Machine-learning estimates, not calculations

cubic AlP(100)/tetragonal BaSrTi2O6(110) [perovskite (100)] interface | ML-predicted r2SCAN+rVV10 | interface separation energy: 1.85 J/m²